# Predictions of a model fitted to DFT for real and hypothetical materials

When Pt<sub>3</sub>InB (space group R32, rhombohedral) is calculated with ML-r2SCAN meta-GGA, the ω<sub>p</sub> is 3.41 eV. When CaLaMg<sub>3</sub>AlRu<sub>3</sub> (space group Imm2, orthorhombic) is calculated with ML-r2SCAN meta-GGA, the ω<sub>p</sub> is 2.98 eV. When V4Mo3Cr2 (space group C2/m) is calculated with ML-r2SCAN meta-GGA, the ω<sub>p</sub> is 4.93 eV. We ran ML-r2SCAN+rVV10 on Ba<sub>2</sub>Sr<sub>3</sub>LaS<sub>6</sub> (space group C2/m, monoclinic) and found that its ω<sub>p</sub> is 2.53 eV. When Sc3In2Cu3Se6S4 (space group P-6m2) is calculated with ML-r2SCAN meta-GGA, the ω<sub>p</sub> is 1.67 eV. When PdAg<sub>3</sub>F<sub>9</sub> (space group Cc, monoclinic) is calculated with ML-r2SCAN meta-GGA, the ω<sub>p</sub> is 0.47 eV. When ordered Hf<sub>0.5</sub>Ti<sub>0.5</sub>B<sub>2</sub> (space group P6/mmm, hexagonal) is calculated with ML-r2SCAN meta-GGA, the ω<sub>p</sub> is 4.28 eV. We ran ML-r2SCAN meta-GGA on CeTi<sub>4</sub>N<sub>6</sub> (space group Cmcm, orthorhombic) and found that its ħω_p (r²SCAN) is 2.19 eV. We ran an ML model of the bands' velocities (r2SCAN, with PBEsol's spin-orbit correction) on AgSnPo<sub>2</sub> (space group R-3m, rhombohedral) and found that its ħω_p (r²SCAN) is 5.40 eV. We ran ML-r2SCAN meta-GGA on YRh<sub>4</sub>Ga<sub>2</sub>Se (space group R-3m, rhombohedral) and found that its ω<sub>p</sub> is 3.40 eV. We ran ML-r2SCAN meta-GGA on V<sub>2</sub>CrNi<sub>6</sub> (space group P4mm, tetragonal) and found that its ω<sub>p</sub> is 2.56 eV. When Mn<sub>6</sub>FeCu (space group P-62m, hexagonal) is calculated with ML-r2SCAN meta-GGA, the ω<sub>p</sub> is 2.93 eV. When Pd<sub>2</sub>In<sub>2</sub>Co (space group P-3m1, trigonal) is calculated with ML-r2SCAN meta-GGA, the ω<sub>p</sub> is 4.87 eV. We ran ML-r2SCAN meta-GGA on Ti<sub>4</sub>SnSbB<sub>2</sub> (space group P4/m, tetragonal) and found that its ω<sub>p</sub> is 3.16 eV. We ran ML-r2SCAN meta-GGA on Sc<sub>5</sub>Al<sub>10</sub>Co<sub>3</sub>Ru<sub>2</sub> (space group Pnma, orthorhombic) and found that its ω<sub>p</sub> is 1.79 eV. We ran ML-r2SCAN meta-GGA on Ti<sub>2</sub>Al<sub>10</sub>Cu<sub>6</sub>ReNi<sub>3</sub> (space group Cmmm, orthorhombic) and found that its ω<sub>p</sub> is 3.25 eV. We ran ML-r2SCAN meta-GGA on Ni<sub>4</sub>Pd<sub>4</sub>Se<sub>3</sub>O<sub>9</sub> (space group I422, tetragonal) and found that its ω<sub>p</sub> is 1.12 eV. When La2Pt6ZnB (space group I4mm) is calculated with ML-r2SCAN meta-GGA, the ω<sub>p</sub> is 3.58 eV. When Al3Cu6Si5Pd4Rh2 (space group F-43m) is calculated with ML-r2SCAN meta-GGA, the ω<sub>p</sub> is 4.87 eV. When Mg<sub>5</sub>Sc<sub>15</sub>Ni<sub>4</sub> (space group R-3, rhombohedral) is calculated with ML-r2SCAN meta-GGA, the ω<sub>p</sub> is 1.42 eV. We ran ML-r2SCAN meta-GGA on Mg<sub>5</sub>Pd<sub>6</sub>Bi (space group Cmmm, orthorhombic) and found that its ω<sub>p</sub> is 5.13 eV. We ran ML-r2SCAN meta-GGA on Au<sub>5</sub>Pt<sub>6</sub>Sb (space group C2/m, monoclinic) and found that its ω<sub>p</sub> is 4.99 eV. We ran ML-r2SCAN meta-GGA on AgIn<sub>2</sub> (space group C2/m, monoclinic) and found that its ω<sub>p</sub> is 7.85 eV. We ran ML-r2SCAN meta-GGA on Hf<sub>12</sub>Sc<sub>4</sub>Pt<sub>3</sub>Rh<sub>9</sub> (space group P6/mmm, hexagonal) and found that its ω<sub>p</sub> is 2.47 eV. We ran ML-r2SCAN meta-GGA on Sr21Ca7Pd4Au10 (space group P-3m1) and found that its ω<sub>p</sub> is 1.90 eV. When MgCo<sub>2</sub>Ge<sub>2</sub> (space group P6/mmm, hexagonal) is calculated with ML-r2SCAN meta-GGA, the ω<sub>p</sub> is 4.06 eV. When NbPd<sub>4</sub>Pt<sub>4</sub> (space group I4/mmm, tetragonal) is calculated with ML-r2SCAN meta-GGA, the ω<sub>p</sub> is 4.93 eV. When BaIrZn<sub>3</sub> (space group Imma, orthorhombic) is calculated with ML-r2SCAN meta-GGA, the ω<sub>p</sub> is 3.35 eV. We ran ML-r2SCAN meta-GGA on Cu7Ni9 (space group Pm-3m) and found that its ω<sub>p</sub> is 5.47 eV. We ran ML-r2SCAN meta-GGA on Mg<sub>2</sub>Ga<sub>8</sub>Al (space group P4/mmm, tetragonal) and found that its ω<sub>p</sub> is 8.22 eV. When TaMo<sub>7</sub> (space group P4/mmm, tetragonal) is calculated with ML-r2SCAN meta-GGA, the ħω_p (r²SCAN) is 6.96 eV. We ran ML-r2SCAN meta-GGA on Cu<sub>2</sub>TiO<sub>5</sub> (space group P-1, triclinic) and found that its ω<sub>p</sub> is 0.56 eV.